Estimated by a model fitted to DFT

hexagonal Hf<sub>5</sub>Ge<sub>3</sub>(10-10) on rhombohedral KHoS<sub>2</sub>(10-14); estimated r2SCAN+rVV10 (remark: this method failed a lab check: work of separation); interface separation energy 1.66 J m-2
P-6m2 WN(10-10) on P63/mcm Y5Si3(10-10); estimated r2SCAN+rVV10; interface separation energy 2.83 J m-2
tetragonal Nb<sub>3</sub>B<sub>2</sub>(100) on cubic LaS(100); estimated r2SCAN+rVV10; interface separation energy 1.84 J m-2
orthorhombic LaRh(010) on palmierite-type Ba<sub>3</sub>P<sub>2</sub>O<sub>8</sub>(0001); estimated r2SCAN+rVV10 (remark: this method failed a lab check: work of separation); interface separation energy 0.58 J m-2
tetragonal FeNi(101) on chalcopyrite CaGeN<sub>2</sub>(100); estimated r2SCAN+rVV10 (remark: this method failed a lab check: work of separation); interface separation energy 3.63 J m-2
B2 ErMg(111) on hexagonal TaS<sub>2</sub>(0001); estimated r2SCAN+rVV10; interface separation energy 3.05 J m-2
cubic ZrN(100) on β′-NbRu(110); estimated r2SCAN+rVV10; interface separation energy 3.55 J m-2
hexagonal AlB<sub>2</sub>(0001) on orthorhombic BaAg<sub>2</sub>(011); estimated r2SCAN+rVV10; interface separation energy 1.52 J m-2